Machine-learning estimates, not calculations

Al2O3 (R-3c), Fe migration by the interstitial mechanism, corundum, charge +4; surrogate DFT-r2SCAN; migration barrier 4.12 eV
germanium(IV) oxide (P4<sub>2</sub>/mnm, No. 136), vacancy-mediated C diffusion on the O sublattice, rutile, charge state 0; surrogate DFT-r2SCAN; migration barrier 2.84 eV
zinc monosulfide (F-43m, No. 216), Be diffusing interstitially, zinc-blende, charge state +2; ML-DFT-HSE06; migration barrier 0.85 eV
SiC (F-43m), H migration by the vacancy mechanism, 3C, on Si's site, paired with a vacancy of Si, charge 0; ML-DFT-HSE06; migration barrier 5.09 eV
tin(II) oxide (P4/nmm, No. 129), Ti diffusing interstitially, tetragonal, charge state 0; ML-estimated DFT-r2SCAN; migration barrier 1.11 eV
Au (Fm-3m), H migration by the vacancy mechanism, fcc, on Au's site, paired with a vacancy of Au; ML-DFT-r2SCAN; migration barrier 0.32 eV
zinc monoxide, Cu diffusing interstitially, charge state +2; surrogate DFT-HSE06; migration barrier 0.62 eV
lanthanum aluminium oxide (R-3c, No. 167), Ga diffusing interstitially, rhombohedral, charge state +1; ML-DFT-r2SCAN; migration barrier 1.18 eV
tin(IV) oxide (P4<sub>2</sub>/mnm, No. 136), vacancy-mediated Re diffusion on the Sn sublattice, rutile, charge state -1; surrogate DFT-r2SCAN; migration barrier 3.84 eV
zinc monoselenide, vacancy-mediated Ta diffusion on the Zn sublattice, charge state +1; ML-DFT-r2SCAN; migration barrier 1.77 eV
lanthanum sesquioxide (P-3m1, No. 164), As diffusing interstitially, hexagonal, charge state +1; ML-DFT-r2SCAN; migration barrier 1.1 eV
hafnium(IV) oxide (P2<sub>1</sub>/c, No. 14), Fe diffusing interstitially, monoclinic, charge state 0; ML-estimated DFT-HSE06; migration barrier 2.35 eV
Y3Al5O12 (Ia-3d), Sc migration by the interstitial mechanism, garnet, charge +3; ML-estimated DFT-HSE06; migration barrier 1.09 eV
aluminium nitride, Ru diffusing interstitially, charge state +3; ML-DFT-HSE06; migration barrier 2.47 eV
aluminium arsenide, vacancy-mediated N diffusion on the As sublattice, charge state +1; ML-predicted DFT-HSE06; migration barrier 2.73 eV
gallium monophosphide, vacancy-mediated Li diffusion on the Ga sublattice, charge state -5; ML-estimated DFT-r2SCAN; migration barrier 1.86 eV
germanium, vacancy-mediated Se diffusion on the Ge sublattice, charge state 0; estimated DFT-HSE06; migration barrier 1.51 eV
YOF (R-3m), Br migration by the interstitial mechanism, rhombohedral, charge +3; surrogate DFT-r2SCAN; migration barrier 1.93 eV
titanium(IV) oxide (I4<sub>1</sub>/amd, No. 141), vacancy-mediated Ca diffusion on the Ti sublattice, anatase, charge state -6; surrogate DFT-HSE06; migration barrier 2.18 eV